A machine-learned model estimated all of the following values to approximate the stated functional; they are not calculations or measurements. Some random noise has been added.

The interstitial-to-cluster binding energy obtained with ML-predicted HSE06 for α-Ge containing Hf at an interstitial site attached to a single N3V defect (remark: all defects neutral) is 4.69 eV.
ML-predicted HSE06 puts the association energy (isolated defects minus complex) for neutral defects for substitutional iron paired with substitutional copper in Ge at about 0.2 eV.
As for a cluster of one In substituted next to a vacancy in α-germanium after capturing O at an interstitial site, the neutral-interstitial binding energy with ML-predicted HSE06 comes out at 1.82 eV.
In the ML-predicted HSE06 description of a vacancy with two In and two Si on neighbouring lattice sites in α-Ge (remark: all defects neutral), the cumulative binding energy is 2.2 eV.
Within the ML-predicted HSE06 approximation, the interstitial-to-cluster binding energy for interstitial Co added to the vacancy-dopant cluster Mg4V in diamond cubic Si (Fd-3m) (remark: all defects neutral) takes the value 2.6 eV.
Entry for silver at a substitutional site next to a boron interstitial defect (Ag_Ge–Bᵢ) in diamond-cubic Ge (Fd3̄m): ML-predicted HSE06 E_bind for neutral defects (isolated defects minus complex) = 2.5 eV.
The ML-predicted HSE06 value of the trapping energy (energy released when the neutral cluster binds one more neutral interstitial) for a dopant-vacancy complex of composition Sn2V in diamond-cubic germanium with the Li_i defect attached is 1.3 eV.
We consider a defect pair of interstitial cobalt and a substitutional gold dopant in diamond cubic elemental silicon, for which the ML-predicted HSE06 binding energy for neutral pair from neutral constituents (energy released on pairing) is 1.5 eV.
For the (Na_i–S_Ge) defect complex in zincblende SiGe (compositionally ordered alloy), we find the ML-predicted HSE06 complex binding energy (neutral pair from neutral constituents, energy cost of separating the pair) to be about 0.78 eV.
Question: For a vacancy whose nearest neighbours include four P in diamond-cubic germanium (Fd-3m, no. 227) with an extra Ti atom between lattice sites attached, what is the interstitial detachment energy (cost of moving the added interstitial far from the cluster, all species neutral) in ML-predicted HSE06? Answer: 3.1 eV.
Question: For H on a lattice site adjacent to an interstitial vanadium atom in germanium (Ge), what is the binding energy of the complex (neutral defects, positive = bound) in ML-predicted HSE06? Answer: about 2.09 eV.
